Surrogate-model predictions

Within surrogate r2SCAN+rVV10, Im-3m Ta(100) on P41212 SiO2(100) (remark: this method failed a lab check: work of separation) is found to have a work of separation of 2.84 J m-2.

Within surrogate r2SCAN+rVV10, P4/mbm Hf3Si2(111) covered by P6_422 TaSi2(10-10) is found to have a work of separation of 3.71 J m-2.

Fm-3m YB12(100) on Pnma Ca2Sn(001) was studied in surrogate r2SCAN+rVV10 (remark: this method failed a lab check: work of separation), where its work of separation equals 1.9 J m-2.

Pm-3m TmTl(110) covered by Pm-3n Nb3Pt(110) was studied in surrogate r2SCAN+rVV10, where its work of separation equals 3.27 J m-2.

I4_1/amd MoB(001) covered by P6_3/mmc C(0001) was studied in surrogate r2SCAN+rVV10, where its work of separation equals 0.41 J m-2.

Within surrogate r2SCAN+rVV10, R-3m Ti8C5(01-12) on Fm-3m Ag(100) is found to have a work of separation of 2.07 J m-2.

Within surrogate r2SCAN+rVV10, Cmc2_1 K2Se3(110) covered by Pbam Y4C5(010) (remark: this method failed a lab check: work of separation) is found to have a work of separation of 2.04 J m-2.

P-3m1 Sb2Te(0001) on I-42d CuGaS2(110) was studied in surrogate r2SCAN+rVV10 (remark: this method failed a lab check: work of separation), where its work of separation equals 0.38 J m-2.

Within surrogate r2SCAN+rVV10, Cmcm FeAl6(111) covered by Pmmn CuTe(001) is found to have a work of separation of 0.47 J m-2.

P6_3/mmc Zn(0001) covered by F-43m NiMnSb(100) was studied in surrogate r2SCAN+rVV10, where its work of separation equals 2.26 J m-2.

Within surrogate r2SCAN+rVV10, P4_2/mnm V8N(110) covered by P4/mmm BaNb7O9(001) is found to have a work of separation of 3.07 J m-2.

Within surrogate r2SCAN+rVV10, P-3m1 Sc2C(10-10) on Pm-3m SrTiO3(110) (remark: this method failed a lab check: work of separation) is found to have a work of separation of 2.19 J m-2.